Values estimated by a neural network.

With ML-HSE06, we obtain for B2H6PbC6N2O3 (space group P4/nmm) an estimated band gap of 4.27 eV.

Calculations on Ca2Mg3ZrZn3In3 (space group Cm) with ML-HSE06 yield an estimated band gap of 0.00 eV.

Calculations on AuSnAs (space group P63mc) with ML-HSE06 yield an estimated band gap of 0.00 eV.

With ML-HSE06, we obtain for La5PtGa3P (space group Imm2) an estimated band gap of 0.00 eV.

With ML-DD-r2SCANH with spin-orbit coupling, we obtain for Al18In9SbAs26 (space group F-43m) an estimated band gap of 1.62 eV.

Calculations on CsLaIn2Cl6 (space group R3) with ML-HSE06 yield an estimated band gap of 4.42 eV.

Calculations on NaBeAs (space group P63/mmc) with ML-HSE06 yield an estimated band gap of 1.94 eV.

Calculations on BaAlFeO4 (space group P-1) with ML-HSE06 yield an estimated band gap of 4.55 eV.

With ML-HSE06, we obtain for Pb4Hf3O12 (space group R3) an estimated band gap of 2.40 eV.

Calculations on ScAs3O6 (space group P-1) with ML-HSEsol yield an estimated band gap of 4.49 eV.

With ML-HSE06, we obtain for In2MoO3 (space group Pm) an estimated band gap of 0.00 eV.

Calculations on Al14Mo5O36 (space group C2) with ML-DD-r2SCANH with spin-orbit coupling yield an estimated band gap of 5.14 eV.

With ML-DD-RSH-CAM with spin-orbit coupling, we obtain for Ba16LaInS12O7 (space group P21) an estimated band gap of 4.13 eV.

With ML-HSE06 with spin-orbit coupling, we obtain for MgGa2GeP4 (space group I-42m) an estimated band gap of 2.06 eV.

Calculations on RbKLiCl3 (space group Cmcm) with ML-HSE06 yield an estimated band gap of 6.44 eV.

Calculations on Zr3Bi2N2 (space group C2/m) with ML-HSE06 yield an estimated band gap of 0.00 eV.